At the ML-r2SCAN+rVV10 level, Si3As2Se3 (space group Cmc21) (at 300 K) shows a wavenumber below which vibrational modes carry 50% of the heat current of 44.5 cm-1.
According to ML-r2SCAN, Sr2RuIO6 (space group Pmn21) has a vibrational free energy at 200 K of 40.9 meV/atom.
At the ML-r2SCAN level, YPtCo (space group I4mm) shows a visible light transmission (VLT) through a 10 nm film of 22.6 %.
At the ML-r2SCAN level, Ca3WO6 (space group C2/m) (at 300 K) shows a median phonon MFP for thermal transport of 16.2 nm.